These calculated values have been blurred a little, so none is exact.

For H diffusing interstitially in O3 Sc2 (No. 206, bixbyite, -1 charge state), the ΔEm for 3D migration at the approximate DFT-HSE06 level of theory is about 1.52 eV.
If you need the segregation energy relative to the bulk for interstitial Sb in the amorphous film of an a-Ti0.50Ge0.50/Ge contact (site 1, 3 Ti and 5 Ge neighbors, sample 1), approximate r²SCAN (VASP, unrelaxed, k points: 4, spin orbit: False) gives about 0.6 eV.
Within approximate DFT-HSE06, the energy for In-site substitution in the In0.5Al0.5As interior with respect to the main interfacial site for silicon sitting on aluminum or indium sites where the In0.5Al0.5As layer meets the underlying InP(001) (impurity sheet density 1.43×10¹⁴ cm⁻²) comes to 0.22 eV.
Q: What is the approximate DFT-r2SCAN interface segregation energy with respect to a bulk-like site in GaAs for Al0.25Ga0.75As on GaAs(001) with Cu incorporated interstitially at the interface (impurity sheet density 1.56×10¹⁴ cm⁻²)? A: -0.14 eV.
